Properties predicted by machine learning for materials that may not exist (not calculations)

- cubic Fe(110) on orthorhombic GeAsSe(001): ML-r2SCAN+rVV10 with HSE06 band edges (remark: this method failed a lab check) n-SBH 1.21 eV